Estimates, from a fitted model

# ML-estimated bandgap [electron volts]; ML-estimated heat of formation [eV/atom]; ML-estimated dielectric constant
GeS$_{0.24}$Se$_{0.76}$ 1.3, -0.30, 21.6
B3Mg4NaO9 5.9, -2.88, 8.1
RbAsS2 2.4, -0.74, 10.0
Ba2AsBiSe5 1.2, -1.17, 36.0
Sr$_{2}$ZnSnO$_{4}$ 2.8, -2.36, 17.2
ZnGaAlTe4 1.9, -0.55, 10.7
Ga$_{1.9}$Al$_{0.1}$SiBaSe$_{6}$ 2.8, -1.10, 12.2
Fe$_{10}$Ge$_{16}$(B$_{2}$O$_{17}$)$_{3}$ 3.0, -1.96, 9.1
RbTbZnTe$_{2.8}$S$_{0.2}$ 1.7, -1.26, 12.2
SnTe$_{1.98}$Se$_{0.02}$ 0.35, -0.22, 30.9
Sm$_{4}$Ge$_{2}$C$_{8}$S$_{3}$N$_{10}$ 3.9, -0.50, 8.4
Rb$_{2}$CdBr$_{4}$ 4.1, -1.67, 6.5
NaLiZnSe0.02S1.98 3.4, -1.28, 10.5
Ba3CaBi2Te3O14 3.1, -2.03, 17.1
GaO8PrV2 2.8, -2.72, 12.6
WSO$_{4}$ 3.3, -1.67, 11.4
Mn$_{0.01}$Bi$_{3}$B$_{0.99}$TeO$_{9}$ 2.6, -1.53, 27.0
BeFeYbO$_{4}$ 2.9, -2.80, 16.6
LiBi3Cl1.8O4F0.2 3.3, -1.51, 30.9
Ti8Cu3O19 2.3, -2.80, 22.4
Sb0.85Nb0.15O2 3.2, -1.74, 21.9
Mg$_{2.99}$Yb$_{0.01}$Sb$_{2}$ 0.8, -0.49, 27.1
Cs$_{6}$Hg$_{9}$K$_{2}$Li$_{2}$Se$_{14}$ 1.7, -0.83, 13.2
Sn$_{0.37}$Ge$_{0.63}$Se 1.0, -0.36, 26.6
LiMgN$_{0.88}$V$_{0.12}$O$_{4}$ 3.7, -1.75, 6.9
LaDyMnO$_{5}$ 1.9, -3.21, 24.1
Cs$_{2}$AgBiBr$_{5.9}$Cl$_{0.1}$ 2.2, -1.26, 13.0
Ba$_{2}$PrInTe$_{5}$ 1.4, -1.49, 16.7
Ba$_{3}$Tb$_{2}$(TaS$_{4}$)$_{4}$ 1.5, -1.72, 28.2
HoV$_{2}$BiO$_{8}$ 2.6, -2.55, 23.5
Al$_{0.9}$Sb$_{5.75}$Ga$_{0.1}$Ag$_{1.75}$S$_{11}$ 1.5, -0.38, 44.4
Ga0.8Hg0.28Sb0.72Te0.2 0.41, -0.21, 18.0